Surrogate-model predictions

beta-Ga2O3 in C2/m, one Cl atom in place of a host O atom next to the Se_O substitutional defect | ML-estimated HSE06 (remark: shallow levels aren't counted) | ε(+5/+3) − E_V 0.47 eV
α-Al2O3, C on Al's site next to Sn on Al's site | estimated HSE06 (remark: shallow levels aren't counted) | 0/-2 thermodynamic level (from VBM) 5.32 eV
4H-SiC in P63mc, Al_Si-F_Si complex | surrogate HSE06 (remark: shallow levels aren't counted) | transition level above valence band (+1/0) 1.03 eV
monoclinic ZrO2, lithium substituting for zirconium paired with magnesium replacing a zirconium atom | surrogate HSE06 (remark: shallow levels aren't counted) | -3/-5 charge-state transition energy above the VBM 2.37 eV
polar orthorhombic HfO2, Ca-on-Hf substitution and the C-on-Hf substitution on neighbouring sites | ML-HSE06 (remark: shallow levels aren't counted) | thermodynamic -4/-6 level above the valence band 5.4 eV